Sn(100)/lithium niobate-type LiTaO₃(112̄0) interface; ML-r2SCAN+rVV10; metal–substrate distance: 2.2 Å
Ag(001)/Li-ended γ-LiAlO2-type LiAlO₂(101) interface; ML-r2SCAN+rVV10; metal–substrate distance: 1.8 Å
Ta(110)/V-ended A15-type V₃Si(001) interface; ML-r2SCAN+rVV10; metal–substrate distance: 1.9 Å
Fe(110)/N-ended antiperovskite-type Ti₃AlN(111) interface; ML-r2SCAN+rVV10; metal–substrate distance: 1.2 Å
Pb(001)/ThH2-type Pt₂Si(112) interface; ML-r2SCAN+rVV10; metal–substrate distance: 2.3 Å
Tl(0001) on ReB2(11−20) (rhenium diboride structure); ML-r2SCAN+rVV10; metal–substrate distance: 2.3 Å
Re(0001)/calcite-type MgCO₃(101̄4) interface; ML-r2SCAN+rVV10; metal–substrate distance: 2.3 Å
TiN(001)/rock salt-type VN(110) interface; ML-r2SCAN+rVV10; metal–substrate distance: 2.0 Å